ZrN (100)–ML GaTe interface by ML-r²SCAN+rVV10 with HSE06 band edges (remark: this method failed a lab check) → n-type barrier height 0.30 eV